Predictions of a model fitted to DFT for known or invented materials (not calculations)

We ran ML-r2SCAN+rVV10 on Rh(001) on NiSi(111) (MnP structure) (remark: this method failed a lab check) and found that its work of separation (WoS) is 4.8 J/m^2.

When CuZn3 (space group P6_3/mmc) is calculated with ML-r²SCAN, the orientation-averaged linear expansion coefficient α(300 K) is 21 ppm/°C.

We ran ML-r2SCAN+U, with HSE06's ε∞ on LuZr2AlV12O19 (space group F-43m) and found that its static dielectric constant κ is 12.

When Bi6Mg16O25 (space group C2/m) is calculated with ML-r2SCAN+U, the E_f is -2.5 eV atom⁻¹.

We ran ML-GGA-PBEsol on a (40-1)-oriented surface of FeCuZn4 (space group C2/m) and found that its electron work function is 4.6 eV.

When C (111) (diamond type) with a CoAl (110) overlayer is calculated with ML-r2SCAN+rVV10 (remark: this method failed a lab check), the work of separation (WoS) is 1.8 J/m^2.

When amorphous Ta59Al29Ge12 oxide is calculated with ML-r2SCAN with HSE06's shift (remark: a learned potential made the glass; this method failed a lab check), the predicted optical band gap (Tauc) is 4.9 eV.

When NiSnGeSb2 (space group P1) is calculated with ML-r2SCAN+rVV10, the predicted band gap E_g is 0.0 eV.

When 1L-PtTe2 on a NbS2 electrode is calculated with ML-r2SCAN+rVV10 with HSE06 band edges (remark: this method failed a lab check), the Schottky barrier to the conduction band is 1.0 eV.

We ran ML-HSE06 + spin-orbit coupling on SrBe2Bi2 (space group P-3m1) and found that its hole effective mass is 0.18 m_e.

We ran ML-r2SCAN with HSE06 band edges on a magnesium vacancy in BaMg3HfN4 (space group Cm) (optimal growth conditions for forming the defect) (remark: further charges may be stable) and found that its formation energy (E_F = E_g/2) is 3.2 eV.

When YSr/a-SiO2 is calculated with ML-r²SCAN (remark: a learned potential made the glass), the unrelaxed interfacial separation energy per unit area is 3.2 J/m^2.

When a-Ti0.8Al0.2O1.9/GaN is calculated with ML-r2SCAN with hybrid band edges (remark: a learned potential made the glass; this method failed a lab check), the conduction band offset of Ti0.8Al0.2O1.9 with respect to GaN is 0.8 eV.

We ran an ML model of a learned potential on a-Ga64Ge10Sb9Se17 (at.%) and found that its mass density is 4.9 g cm⁻³.

When GdV14Co7S29 (space group C2/m) is calculated with ML-r²SCAN, the bulk resistivity at room temperature is 174 uOhm cm.

When vanadium incorporated on the gallium sublattice in BaInGaF6 (space group P3m1) is calculated with ML-r2SCAN with HSE06 band edges (remark: further charges may be stable), the (0/+) donor level above the valence band is 1.7 eV.